Estimates for ideal, clean interfaces

compound & method & remark & work of interfacial separation per unit area [J m⁻²] \\
\hline
Au(111) on GaN(10−10) (wurtzite structure) & ML-predicted r2SCAN+rVV10 & this method failed its lab check & 1.6 \\